Estimates for ideal, clean interfaces

ML-estimated r2SCAN+rVV10 predicts that the PtSb(10-10)/Rb₂PtC₂(10-10) interface (remark: this method failed a lab check: work of separation) has a separation work of 0.54 J/m².

ML-estimated r2SCAN+rVV10 gives Ba(110) on C-ended Ti3AlC(111) (antiperovskite structure) (remark: this method has passed no lab check, and failed one on pairs that react) an ideal work of separation (W_sep) of 2.08 J/m².

ML-estimated r2SCAN+rVV10 gives the ZrTe(10-10)/Y₄C₅(110) interface a separation work of 1.01 J/m².

ML-estimated r2SCAN+rVV10 predicts that the NbSb₂(20-1)/Bi₂Te₂Se(0001) interface (remark: this method failed a lab check: work of separation) has a separation work of 0.37 J/m².